Neural-network predictions for possibly hypothetical materials (not calculations):

ML-r2SCAN+rVV10 with HSE06 band edges run on cobalt aluminide (110) on molybdenum trioxide (100) (molybdite type) finished: electron barrier = 0.33 eV